ML-r2SCAN predicts that Rb2Mg3Ag5Hg6Ir5 in P4/mmm has an electrical resistivity at 300 K of 23.5 micro-ohm cm. ML-r²SCAN+rVV10 gives C4H6EuN3O7 in P2/m a formation energy from the elements of -1.05 eV/atom.